Estimated by a model fitted to DFT

formula & theory & remark & W$_{sep}$ [J m⁻²] \\
\hline
Al(100) [Fm$\bar{3}$m] grown on Na$_3$AgO$_2$(001) [Ibam] & ML-predicted r2SCAN+rVV10 & this method failed a lab check: work of separation & 0.47 \\
SmRh(111) [Pm$\bar{3}$m] grown on FeNi$_3$(111) [Pm$\bar{3}$m] & ML-predicted r2SCAN+rVV10 & - & 3.46 \\
Cr$_5$B$_3$(001) [I4/mcm] grown on Bi$_2$GeO$_5$(110) [Cmc2$_1$] & ML-predicted r2SCAN+rVV10 & this method failed a lab check: work of separation & 2.82 \\
Sr$_2$SnS$_4$(100) [Ama2] grown on LiI(110) [Fm$\bar{3}$m] & ML-predicted r2SCAN+rVV10 & - & 0.71 \\
Im-3m Cs(100) on Fm-3m Rb2Te(110) & ML-predicted r2SCAN+rVV10 & this method failed a lab check: work of separation & 0.19 \\
CoPt(101) [P4/mmm] grown on Cu(111) [Fm$\bar{3}$m] & ML-predicted r2SCAN+rVV10 & - & 3.57 \\
Mg(0001)/YF$_3$(001) (β-YF3 type) interface & ML-predicted r2SCAN+rVV10 & this method failed a lab check: a work of adhesion's change between two substrates & 0.67 \\
MoO$_2$(100) [P4$_2$/mnm] grown on Co$_2$MnAl(100) [Fm$\bar{3}$m] & ML-predicted r2SCAN+rVV10 & - & 2.76 \\
Immm K2PtS2(011) on Fm-3m PbS(100) & ML-predicted r2SCAN+rVV10 & - & 0.38 \\
TiAl(110) [P4/mmm] grown on CaO$_2$(001) [I4/mmm] & ML-predicted r2SCAN+rVV10 & this method failed a lab check: work of separation & 8.03 \\
TiC(100) [Fm$\bar{3}$m] grown on KLaS$_2$(0001) [R$\bar{3}$m] & ML-predicted r2SCAN+rVV10 & this method failed a lab check: work of separation & 0.31 \\
Pm-3m FeRh(111) on Fm-3m SrO(100) & ML-predicted r2SCAN+rVV10 & this method failed a lab check: work of separation & 2.05 \\